Estimates, from a fitted model

The room-temperature ML-estimated Debye temperature Θ_D of KVSe2 is 135 kelvin.
In Os1 P1 Pd1 the ML-estimated Debye temperature is 245 kelvins at room temperature.
props['C1 P1 Pr1 Ru2']['ML-estimated Debye temperature Θ_D'] = '364 kelvins'
> what's the room-temperature ML-estimated θ_D of SnCl?
163 kelvin